These calculated values have been blurred a little, so none is exact.

The approximate r²SCAN functional places the segregation energy (from the interior of GaAs) for H as an interstitial at the interface of AlAs on GaAs(001) (1.56×10¹⁴ per cm²) (remark: a nearly equal site gives another shift) at -0.13 eV.
With exchange and correlation described by approximate HSE06, the segregation energy (from the interior of Si0.25Ge0.75) for S in place of Ge or Si at the interface of Ge on Si0.25Ge0.75(001) (1.59×10¹⁴ per cm²) (remark: the alloy is an ordered stand-in) is 0.03 eV.
Result for interstitial Na at the Ge/Si₀.₂₅Ge₀.₇₅(001) interface (1.59×10¹⁴ per cm²) (remark: the alloy is an ordered stand-in), approximate HSE06 level, segregation energy (from the interior of Ge): about -0.09 eV.
If approximate r²SCAN is used for the Si₀.₅Ge₀.₅/Si(110) heterojunction with Sb on an interfacial Ge or Si site (0.6×10¹⁴ per cm²) (remark: the alloy is an ordered stand-in), the resulting segregation energy (from the interior of Si) is about -0.04 eV.
In this work, the segregation energy (from the interior of Si0.5Ge0.5) for Li (interstitial) at the boundary between the Si₀.₅Ge₀.₅ layer and the underlying Si(111) (0.65×10¹⁴ per cm²) (remark: the alloy is an ordered stand-in) at the approximate r²SCAN level is 0.1 eV.
Within the approximate r²SCAN approximation, the segregation energy (from the interior of Si) for the Si₀.₅Ge₀.₅/Si(001) heterojunction with Sb on an interfacial Ge or Si site (0.84×10¹⁴ per cm²) (remark: the alloy is an ordered stand-in) takes the value about 0.1 eV.
This section concerns B replacing Al or Ga at the interface of Al₀.₅Ga₀.₅As grown on GaAs(001) (1.56×10¹⁴ per cm²), whose segregation energy (from the interior of GaAs) in approximate r²SCAN is 0.01 eV.
